Learned estimates of DFT results for real and hypothetical materials.

Task: estimate the ML-r2SCAN result for BaMg₃GaRu₅Pt (P3m1, No. 156).
Answer: shear modulus 41.3 GPa